Surrogate-model predictions

ML-estimated DFT-HSE06 run on 4H-SiC, F–Sn defect pair (F_Si–Sn_Si) finished: Eb (neutral pair from neutral constituents, positive = bound) = 0.68 eV